Formula, Space group, System, Method, Adsorption energy of S by RPBE [eV]
Ba2TcTi3, "P4/mmm, No. 123", (001)-oriented surface, ML-RPBE, -2.76